Source of all values: a machine-learned model estimating the named method's output, not calculations or measurements. Some random noise has been added.

The surrogate HSE06 data give the pair binding strength (energy by which the neutral pair lies below its separate neutral constituents) for a single Hf atom replacing Si as a nearest neighbour of the Fe_Si substitutional defect in silicon as 1.47 eV.
Within the surrogate HSE06 approximation, the vacancy-dopant cluster binding energy (amount by which the neutral cluster lies below all its isolated neutral parts) for a vacancy with two Se and two Al on neighbouring lattice sites in silicon takes the value 7.1 eV.
The binding energy of the added interstitial for the defect in silicon made by adding the F_i defect to a monovacancy with three S substituted in its first shell (remark: all defects neutral), according to surrogate HSE06, is about 3.44 eV.
Estimated pair binding energy (energy of the isolated neutral defects minus that of the neutral pair) for Mn occupying one Ge site and Mn at an interstitial site on neighbouring sites in SiGe, ordered as zinc blende (the real alloy is random) (surrogate HSE06): 2.6 eV.
Note on the Li-on-Si substitution and Ag occupying one Si site on neighbouring sites in SiGe, ordered as zinc blende (the real alloy is random): defect-pair binding energy (all species neutral, positive for attraction) with surrogate HSE06 is 1.0 eV.
Here the binding energy for a pair of adjacent defects in Si comprising one Na atom in an interstitial position and one Se atom in place of a host Si atom (remark: all defects neutral) is given by surrogate HSE06 as about 0.6 eV.
If you need the incremental interstitial binding energy for one Al atom in an interstitial position held at a vacancy whose nearest neighbours include four S in Si (Fd-3m) (remark: all defects neutral), surrogate HSE06 gives 0.82 eV.
Next is substitutional Bi with Mo at an interstitial site as its nearest neighbour in silicon, where surrogate HSE06 puts the pair binding energy (neutral charge states, negative if unbound) at 0.0 eV.
The short answer is that the surrogate HSE06 binding energy for the 1NN complex of the Ta_i defect with the Ta-on-Ge substitution in Ge (remark: all defects neutral) is about 1.88 eV.
For the binding energy (energy released when two neutral defects form a neutral pair) of a defect pair in SiGe, ordered as zinc blende (the real alloy is random) with one Pd atom in place of a host Si atom next to interstitial Hf, surrogate HSE06 yields 2.3 eV.
The defect-pair binding energy (all species neutral, positive for attraction) for Pd on the Si sublattice immediately neighbouring a single As atom replacing Si in Si (Fd-3m), according to surrogate HSE06, is about 1.6 eV.
